Machine-learning estimates for real and hypothetical materials.

formula; space group; case; functional; ionization energy [eV]
K2Pb2Se3; C2/c; (110) surface; ML-DFT-r2SCAN; 4.05
K12LaY3Te12; C2/m; (11-1) surface; ML-DFT-r2SCAN; 4.07
(001) BeLi4SiO2N2 surface; Pmmn, #59; -; ML-r²SCAN+U; 3.99
(001) NiTeO2 surface; P1, #1; -; ML-DFT-r2SCAN; 4.70
(010) InBr surface; Cmcm, #63; -; ML-DFT-r2SCAN; 4.62
(001) RbMg2HP2O8 surface; P-1, #2; -; ML-DFT-r2SCAN; 6.05
(0001) InZn3PS3 surface; R3m, #160; -; ML-DFT-r2SCAN; 5.74
(100) Ge5O2S8 surface; I-4, #82; -; ML-DFT-r2SCAN; 6.47
(021) Be5GeC2N2 surface; Pmmn, #59; -; ML-DFT-r2SCAN; 3.94
(110) Al3LaSiC4 surface; C2/m, #12; -; ML-DFT-r2SCAN; 3.65
(210) SnSrS3 surface; Pnma, #62; -; ML-r²SCAN+rVV10; 5.73
(013) MnS surface; Pnma, #62; -; ML-DFT-r2SCAN; 5.46
(10-1) Zn2Hg3Cu2S2Cl6 surface; P-1, #2; -; ML-DFT-r2SCAN; 5.70
(11-20) PdSrO3 surface; R3c, #161; -; ML-r²SCAN+rVV10; 6.14
AlSeF; Pbca; (001) surface; ML-r²SCAN+rVV10; 7.33
(010) KNaSiO3 surface; C2/m, #12; -; ML-DFT-r2SCAN; 4.20
(001) AgAsO3 surface; Pmma, #51; -; ML-DFT-r2SCAN; 5.80
(010) ZrP2O7 surface; P21/c, #14; -; ML-DFT-r2SCAN; 8.21
(30-1) VRu2AlSr2O10 surface; C2, #5; -; ML-DFT-r2SCAN; 4.87
(310) BiYSr2Se5 surface; Cmc21, #36; -; ML-r²SCAN+rVV10; 5.08
(011) In2Ca2Te3S surface; P-1, #2; -; ML-DFT-r2SCAN; 4.98
MgZnBe2Se3S; Pm; (111) surface; ML-r²SCAN+rVV10; 6.28
(100) ScLaSr3N4 surface; P-1, #2; -; ML-DFT-r2SCAN; 2.01
(130) In2PtSe4 surface; I4/m, #87; -; ML-r²SCAN+rVV10; 5.65